Machine-learning estimates, not calculations

Task: estimate the ML-estimated HSE06 result for substitutional P on the O site next to Nb at a site normally held by Hf in m-HfO2.
Answer: neutral binding energy 2.35 eV